Approximate values from a learned model for possibly hypothetical materials

ML-r2SCAN meta-GGA run on Sn4CuPt3Ba2 in P-4m2 finished: resistivity scaling figure of merit ρλ for the best axis = 13.3 ×10⁻¹⁶ Ω m²
ML-r2SCAN meta-GGA run on TbGd2InH14C12O8 in Pmmm, at 300 K finished: median speed of heat-carrying phonons = 2.36 km s⁻¹
ML-r2SCAN+rVV10 run on a-In–Sn–Ge–Se (14 at.% In, 7 at.% Sn, 13 at.% Ge and 66 at.% Se) (remark: a learned potential made the glass) finished: average CN = 3.0
ML-r2SCAN meta-GGA run on Al4Zn3PdCa2 in P-4m2 finished: single-crystal elastic constant C12 = 35 GPa
ML-r2SCAN meta-GGA run on MnMgSrS3 in Cmcm finished: phonon contribution to the Helmholtz free energy (T = 1000 K) = -367 meV/atom
ML-r2SCAN+rVV10 run on Pt2SeS3 in C2/m finished: upper limit of the phonon spectrum = 350 1/cm
ML-r2SCAN and r2SCAN+rVV10 run on Nd4S3F6 in P1 finished: refractive index = 2.14
ML-r2SCAN meta-GGA run on CaMg2Ni in Cmcm finished: real part ε1 of the complex permittivity for 633 nm light = -9.5
ML-DD-RSH-CAM run on WNa2O4 in Pnnm, missing O atom (remark: further charges may be stable) finished: trap depth Ec − Et (0/-1) = 0.98 eV
ML-r2SCAN+rVV10 with HSE06 band edges run on Ga2InAs3 in Cc, Ho on the Ga site, in the growth limit that most favours this defect (remark: further charges may be stable) finished: formation energy in the -1 charge state with the Fermi level at the valence band maximum = 3.95 eV
ML-r2SCAN+rVV10 run on CrLa6Ge2Se14 in P1 finished: CB1–CB2 separation within the CBM spin channel = 0.17 eV
ML-r2SCAN and HSE06 run on Cr4AlCuS8 in F-43m finished: maximum effective transverse piezoelectric coefficient e31,f = 0.053 C/m²